Machine-learning estimates, not calculations

With estimated HSE06, we obtain for a nearest-neighbor pair of a Cr_i interstitial and Mo substituting for W in bulk 2H-WS2 a binding energy (positive if they attract) (Fermi level at the valence band's top) of -0.02 eV.
Calculations on substitutional C on the Hf site and Ca at a site normally held by Hf side by side in monoclinic HfO2 with estimated HSE06 yield a binding energy at E_F = the conduction band's bottom of -1.1 eV.
With ML-predicted HSE06, we obtain for a complex of Ti at a Zr site and a N atom at an interstitial site in m-ZrO2 a Fermi-level-dependent binding energy at mid-gap of 0.41 eV.
Calculations on the F_C-V_C pair in diamond with ML-predicted HSE06 yield a binding energy of the complex formed via F_C(-2) + v_C(-1) → F_C–v_C(-3) of 3.38 eV.
Calculations on Bi on Si's site next to vanadium (V, which isn't a vacancy) on Si's site in 4H-SiC (P63mc) with ML-predicted HSE06 yield a pairing energy for p-type limit, E$_{F}$ = E$_{v}$ (positive if bound) of -0.23 eV.
Calculations on Be on Al's site next to Li on Al's site in α-Al2O3 (R-3c) with ML-HSE06 yield a binding energy with pair and constituents neutral of 0.93 eV.
Calculations on a vacancy of Zr next to interstitial O in Hf0.5Zr0.5O2 in hafnia's polar orthorhombic form, with Hf and Zr in alternate (001) planes with surrogate HSE06 yield a binding energy associated with v_Zr(-4) + O_i(-2) → v_Zr–O_i(-6) of -0.12 eV.
Calculations on the nearest-neighbour pair of one Li atom in place of a host Ga atom and a vacancy on the As sublattice in zinc-blende GaAs (F-43m) with ML-predicted HSE06 yield a binding energy (positive if they attract) (Li_Ga(0) + v_As(+1) → Li_Ga–v_As(+1)) of 1.99 eV.
With ML-predicted HSE06, we obtain for the Sn_Ga-Y_Ga pair in wurtzite GaN a binding energy, neutral complex from neutral partners of -0.03 eV.
With surrogate HSE06, we obtain for a single P atom replacing O immediately neighbouring a single Mn interstitial in rock-salt MgO a binding energy (attraction positive) for P_O(0) + Mn_i(+2) → P_O–Mn_i(+2) of 1.77 eV.
Calculations on Ge on Mo's site next to interstitial N in 2H-MoS2 (P63/mmc) with ML-estimated HSE06 yield a E_B (neutral) of 1.38 eV.
Calculations on the F_O-Te_O complex in hexagonal La2O3 with ML-estimated HSE06 yield a binding energy (positive if they attract) (between neutral defects) of 0.53 eV.